Values estimated by a neural network for known or invented materials (not calculations)

Crystal; Space group; Theory; Result
Co₃N (010); Cmcm; ML-DFT (r2SCAN); surface energy per unit area 1.47 J m-2
rhombohedral CuAlO₂(11-20)/trigonal MgO₂H₂(0001) junction; -; ML-r2SCAN+rVV10 with HSE06 band edges; valence-band offset (CuAlO₂ minus MgO₂H₂) 2.90 eV